Machine-learning estimates, not calculations

Crystal & Theory & Work of separation [J/m²] \\
\hline
Nb2GaC(0001)/Mo2C(101) & estimated r2SCAN+rVV10 & 4.92 \\